Al0.625Ga0.375As0.25P0.75/Al0.1875Ga0.8125P on GaP(001) was studied in ML-HSE06+SOC (remark: this method failed a lab check), where its hole barrier from the first layer into the second equals 0.0 eV. The Cu_Si–Si_Cu double antisite in CuZr<sub>2</sub>Si<sub>4</sub> (Cmcm) (charge: 0) was studied in ML-r2SCAN, where its energy to exchange two nearby atoms equals 0.9 eV. Within ML-r2SCAN+rVV10 with HSE06 band edges, Cu(001)/Li<sub>2</sub>O(110) is found to have an electron barrier of 3.5 eV. non-crystalline Si–Ti–O (30.7 at.% Si, 2.7 at.% Ti and 66.7 at.% O) was studied in ML-r2SCAN+rVV10 (remark: a learned potential made the glass), where its density equals 2.3 g/cm³.